Within ML-r²SCAN and r²SCAN+rVV10, Se8Sr6Zr (Fm-3m) is found to have a static dielectric constant of 11.